Surrogate-model predictions

Calculations on La in interstitial configuration with charge +3 in ZrO2 (P42/nmc) (tetragonal) with ML-estimated r2SCAN yield a migration energy of 2.39 eV.